Al<sub>0.1875</sub>Ga<sub>0.8125</sub>As<sub>0.875</sub>P<sub>0.125</sub>/GaAs<sub>0.125</sub>P<sub>0.875</sub> heterojunction, strained to AlAs<sub>0.25</sub>Sb<sub>0.75</sub> (001) by ML-HSE06 with spin–orbit coupling (remark: this method failed a lab check) -> conduction-band offset (GaAs<sub>0.125</sub>P<sub>0.875</sub> minus Al<sub>0.1875</sub>Ga<sub>0.8125</sub>As<sub>0.875</sub>P<sub>0.125</sub>) -0.04 eV
Ta(110) [Im-3m]/NaCl(100) [Fm-3m] by ML-r2SCAN+rVV10 with HSE06 band edges (remark: this method failed a lab check) -> electron barrier height 1.70 eV
Immm V3B4(001) on P4/mmm TiAlN2(001) [rock salt (100)] by ML-r2SCAN+rVV10 (remark: this method failed a lab check) -> ideal work of separation (W<sub>sep</sub>) 4.34 J m⁻²
Ga<sub>3</sub>Ir gate electrode on amorphous HfSiO<sub>4</sub> by ML-r2SCAN (remark: a learned potential made the glass) -> W<sub>sep</sub> (unrelaxed) 0.49 J m⁻²